Provenance: each value below was estimated by a machine-learned model emulating the named method, and none was calculated or measured. Some random noise has been added.

This section concerns the Na-Fe pair (Na_i–Fe_Si) in 4H-SiC, whose binding energy (positive if they attract) (between neutral defects) in ML-estimated DFT-HSE06 is 3.3 eV.
Checked the ML-estimated DFT-HSE06 binding energy (positive if they attract) (between neutral defects) for As on O's site next to Co on Sr's site in tetragonal SrTiO3 (I4/mcm) and got 3.94 eV.
Note on the nearest-neighbour pair of an added gold atom on top of the layer and one molybdenum atom adsorbed on the sheet in WS2 monolayer: binding energy (energy released when two neutral defects form a neutral pair) with ML-estimated DFT-HSE06 is 2.1 eV.
For the pairing energy (neutral defects, energy cost of separating the pair) for a defect pair of substitutional La on the Ga site and vanadium in an interstitial position in zinc-blende gallium(III) antimonide (F4̄3m), the ML-estimated DFT-HSE06 value is 1.58 eV.
